formula	functional	remark	eWF [eV]
crystalline TaNbN2 on top of a-HfO2	ML-r2SCAN meta-GGA	a learned potential made the glass; this method failed a lab check	4.52
crystalline W3RhC4 on amorphous HfO2	ML-r2SCAN meta-GGA	a learned potential made the glass; this method failed a lab check	4.37
In3Pt on top of a-ZrO2	ML-r2SCAN meta-GGA	a learned potential made the glass; this method failed a lab check	4.00
crystalline Mo3Ir on top of a-ZrO2, interfacial oxygen 7 nm⁻²	ML-r2SCAN meta-GGA	a learned potential made the glass; this method failed a lab check	4.65
Pd3Sn on top of a-Al2O3	ML-r2SCAN meta-GGA	a learned potential made the glass; this method failed a lab check	4.69
crystalline MoOs on amorphous HfSiO4	ML-r2SCAN meta-GGA	a learned potential made the glass; this method failed a lab check	4.55
crystalline Pt3Pd on top of a-HfO2	ML-r2SCAN meta-GGA	a learned potential made the glass; this method failed a lab check	5.32
crystalline Ta3WC4 on top of a-ZrO2, interfacial oxygen 4.5 nm⁻²	ML-r2SCAN meta-GGA	a learned potential made the glass; this method failed a lab check	4.32
crystalline Nb3Ru on amorphous Al2O3	ML-r2SCAN meta-GGA	a learned potential made the glass; this method failed a lab check	4.10
crystalline CdNb on top of a-HfO2, interfacial oxygen 4.5 nm⁻²	ML-r2SCAN meta-GGA	a learned potential made the glass; this method failed a lab check	4.07
crystalline W3TaN4 on top of a-HfSiO4	ML-r2SCAN meta-GGA	a learned potential made the glass; this method failed a lab check	5.13
largely disordered Sc3Pt on top of a-ZrO2, interfacial oxygen 2 nm⁻²	ML-r2SCAN meta-GGA	a learned potential made the glass; this method failed a lab check	3.48
Pt3Cd on top of a-Al2O3	ML-r2SCAN meta-GGA	a learned potential made the glass; this method failed a lab check	4.73
BiCa on amorphous ZrO2	ML-r2SCAN meta-GGA	a learned potential made the glass; this method failed a lab check	3.61
TaHf on top of a-HfO2	ML-r2SCAN meta-GGA	a learned potential made the glass; this method failed a lab check	3.56
Sr on amorphous Al2O3 with 7 O/nm² between them	ML-r2SCAN meta-GGA	a learned potential made the glass; this method failed a lab check	3.23